K3GeSe3 in C2/m, at 300 K by ML-r2SCAN+rVV10 => lattice thermal conductivity without isotope scattering 0.63 W/m-K
Sc2MoO6 in P42/mnm by ML-r2SCAN meta-GGA => directionally averaged lattice thermal conductivity κ_l at 300 K for a monoisotopic composition (Peierls–Boltzmann equation, r2SCAN) 6.7 W/m-K
AgGaS2 in I4/mcm, at 300 K by ML-r2SCAN meta-GGA => lattice thermal conductivity without isotope scattering 1.34 W/m-K
Na6O(SO4)2 in Fm-3m, at 300 K by ML-r2SCAN meta-GGA => lattice thermal conductivity without isotope scattering 1.94 W/m-K
KSrP5Ru in C2/c, at 300 K by ML-r2SCAN meta-GGA => lattice thermal conductivity without isotope scattering 2.22 W/m-K
RaCaCe2As4 in Imma, temperature: 300 by ML-r2SCAN+rVV10 => directionally averaged lattice thermal conductivity κ_l at 300 K for a monoisotopic composition (Peierls–Boltzmann equation, r2SCAN) 4.5 W/m-K
AlFe3Ge2S2 in P-1 by ML-r2SCAN+rVV10 => directionally averaged lattice thermal conductivity κ_l at 300 K for a monoisotopic composition (Peierls–Boltzmann equation, r2SCAN) 6.2 W/m-K
SrY3Ge5O14 in P4122, at 300 K by ML-r2SCAN meta-GGA => lattice thermal conductivity without isotope scattering 1.84 W/m-K
BaGe(FeO3)2 in R-3, at 300 K by ML-r2SCAN meta-GGA => lattice thermal conductivity without isotope scattering 5.8 W/m-K
Ni3(PaO4)2 in Cmce, at 300 K by ML-r2SCAN+U => lattice thermal conductivity without isotope scattering 6.5 W/m-K
InGa2Se3S in Cc by ML-r2SCAN meta-GGA => directionally averaged lattice thermal conductivity κ_l at 300 K for a monoisotopic composition (Peierls–Boltzmann equation, r2SCAN) 2.02 W/m-K
K2Hg3GeSe5 in Pc by ML-r2SCAN+rVV10 => directionally averaged lattice thermal conductivity κ_l at 300 K for a monoisotopic composition (Peierls–Boltzmann equation, r2SCAN) 0.297 W/m-K
Tl2HgI2F2 in C2/m, at 300 K by ML-r2SCAN meta-GGA => lattice thermal conductivity without isotope scattering 0.47 W/m-K
KFeBr3 in Pnma, at 300 K by ML-r2SCAN+U => lattice thermal conductivity without isotope scattering 0.87 W/m-K
Cs2SnSe3 in C2/m by ML-r2SCAN+rVV10 => directionally averaged lattice thermal conductivity κ_l at 300 K for a monoisotopic composition (Peierls–Boltzmann equation, r2SCAN) 0.34 W/m-K
BiAgTe2 in P3m1, temperature: 300 by ML-r2SCAN meta-GGA => directionally averaged lattice thermal conductivity κ_l at 300 K for a monoisotopic composition (Peierls–Boltzmann equation, r2SCAN) 0.57 W/m-K
La2ZrO5 in Pnma by ML-r2SCAN meta-GGA => directionally averaged lattice thermal conductivity κ_l at 300 K for a monoisotopic composition (Peierls–Boltzmann equation, r2SCAN) 3.6 W/m-K
Rb3Ta3W13S32 in C2/m, temperature: 300 by ML-r2SCAN meta-GGA => directionally averaged lattice thermal conductivity κ_l at 300 K for a monoisotopic composition (Peierls–Boltzmann equation, r2SCAN) 5.3 W/m-K
MgTe3(SeO4)6 in R3, at 300 K by ML-r2SCAN meta-GGA => lattice thermal conductivity without isotope scattering 1.22 W/m-K
Cs4RbSiBiP2 in P21/m, temperature: 300 by ML-r2SCAN meta-GGA => directionally averaged lattice thermal conductivity κ_l at 300 K for a monoisotopic composition (Peierls–Boltzmann equation, r2SCAN) 0.281 W/m-K
La2Nb2O7F2 in C2/m, at 300 K by ML-r2SCAN meta-GGA => lattice thermal conductivity without isotope scattering 4.1 W/m-K
Ag2SbXeF11 in C2/c, temperature: 300 by ML-r2SCAN meta-GGA => directionally averaged lattice thermal conductivity κ_l at 300 K for a monoisotopic composition (Peierls–Boltzmann equation, r2SCAN) 0.65 W/m-K
CaLa2HfO6 in R3, at 300 K by ML-r2SCAN meta-GGA => lattice thermal conductivity without isotope scattering 4.1 W/m-K
CdBiFeZrO6 in R3, at 300 K by ML-r2SCAN+U => lattice thermal conductivity without isotope scattering 3.00 W/m-K
Ca3La8TcPb3O23 in P1, at 300 K by ML-r2SCAN meta-GGA => lattice thermal conductivity without isotope scattering 2.33 W/m-K
HgAl4As4Se in P-3, temperature: 300 by ML-r2SCAN+rVV10 => directionally averaged lattice thermal conductivity κ_l at 300 K for a monoisotopic composition (Peierls–Boltzmann equation, r2SCAN) 4.5 W/m-K
HgZnTe2 in P-4m2, at 300 K by ML-r2SCAN+rVV10 => lattice thermal conductivity without isotope scattering 1.44 W/m-K
Li2AgAs in P21212 by ML-r2SCAN meta-GGA => directionally averaged lattice thermal conductivity κ_l at 300 K for a monoisotopic composition (Peierls–Boltzmann equation, r2SCAN) 1.41 W/m-K
Cd4BeS5 in I-4 by ML-r2SCAN meta-GGA => directionally averaged lattice thermal conductivity κ_l at 300 K for a monoisotopic composition (Peierls–Boltzmann equation, r2SCAN) 6.4 W/m-K
CaMgTeS in P-1 by ML-r2SCAN meta-GGA => directionally averaged lattice thermal conductivity κ_l at 300 K for a monoisotopic composition (Peierls–Boltzmann equation, r2SCAN) 2.13 W/m-K
FeNbO2F4 in P21, at 300 K by ML-r2SCAN+U => lattice thermal conductivity without isotope scattering 2.88 W/m-K
MgPdF6 in R-3, at 300 K by ML-r2SCAN+U => lattice thermal conductivity without isotope scattering 10.8 W/m-K